# ML estimates

ML-r2SCAN+rVV10 with HSE06 band edges run on film of AgMg (110) on Al2O3 (0001) (corundum structure) finished: electron barrier = 3.60 eV
ML-r2SCAN+rVV10 with HSE06 band edges run on CoAl(110) on CaTiO3(100) (orthorhombic perovskite structure) finished: electron barrier = 0.15 eV
ML-r2SCAN+rVV10 with HSE06 band edges run on Bi(0001) on HfGeO4(112) (scheelite structure) finished: electron barrier = 2.87 eV
ML-r2SCAN+rVV10 with HSE06 band edges run on RuAl(110) on LiF(001) (rock salt structure) finished: electron barrier = 5.99 eV
ML-r2SCAN+rVV10 with HSE06 band edges run on film of Ta (110) on Sr-terminated SrSnO3 (010) (orthorhombic perovskite type) finished: electron barrier = -0.26 eV
ML-r2SCAN+rVV10 with HSE06 band edges run on film of CuAu (101) on SrHfO3 (001) (orthorhombic perovskite type) finished: electron barrier = 2.47 eV
ML-r2SCAN+rVV10 with HSE06 band edges run on film of Rh (111) on NaTaO3 (010) (orthorhombic perovskite type) finished: electron barrier = 0.70 eV
ML-r2SCAN+rVV10 with HSE06 band edges run on film of Ni (001) on CuAlO2 (01−12) (delafossite type) finished: electron barrier = 1.86 eV
ML-r2SCAN+rVV10 with HSE06 band edges run on film of Sb (0001) on BeO (10−10) (wurtzite type) finished: electron barrier = 5.54 eV
ML-r2SCAN+rVV10 with HSE06 band edges run on film of AgMg (110) on ZnO (11−20) (wurtzite type) finished: electron barrier = -0.05 eV
ML-r2SCAN+rVV10 with HSE06 band edges run on film of Cu (001) on InTaO4 (010) (wolframite type) finished: electron barrier = 1.85 eV
ML-r2SCAN+rVV10 with HSE06 band edges run on Ir(111) on ZrO2-ended BaZrO3(001) (cubic perovskite structure) finished: electron barrier = 2.27 eV
ML-r2SCAN+rVV10 with HSE06 band edges run on CuPd(110) on CaWO4(001) (scheelite structure) finished: electron barrier = 1.49 eV
ML-r2SCAN+rVV10 with HSE06 band edges run on film of Cu (111) on ScPO4 (100) (zircon type) finished: electron barrier = 2.10 eV
ML-r2SCAN+rVV10 with HSE06 band edges run on film of V (110) on SiO2 (001) (α-cristobalite structure) finished: electron barrier = 2.88 eV
ML-r2SCAN+rVV10 with HSE06 band edges run on film of V (110) on Ta3N5 (011) (pseudobrookite type) finished: electron barrier = 0.18 eV
ML-r2SCAN+rVV10 with HSE06 band edges run on film of Ir (001) on BaWO4 (001) (scheelite type) finished: electron barrier = 2.52 eV
ML-r2SCAN+rVV10 with HSE06 band edges run on NiAl(110) on Al2O3(11−20) (corundum structure) finished: electron barrier = 3.25 eV
ML-r2SCAN+rVV10 with HSE06 band edges run on film of AgMg (110) on MgF2 (101) (rutile type) finished: electron barrier = 2.31 eV
ML-r2SCAN+rVV10 with HSE06 band edges run on film of Zn (0001) on LiYF4 (112) (scheelite type) finished: electron barrier = 3.82 eV
ML-r2SCAN+rVV10 with HSE06 band edges run on Al3Sc(111) on AlN(11−20) (wurtzite structure) finished: electron barrier = 2.47 eV
ML-r2SCAN+rVV10 with HSE06 band edges run on film of Ga (010) on CaTiO3 (100) (orthorhombic perovskite type) finished: electron barrier = 0.10 eV
ML-r2SCAN+rVV10 with HSE06 band edges run on film of Cu3Au (111) on MgF2 (100) (rutile type) finished: electron barrier = 2.90 eV
ML-r2SCAN+rVV10 with HSE06 band edges run on film of Co (0001) on SiO2 (110) (rutile structure) finished: electron barrier = 3.74 eV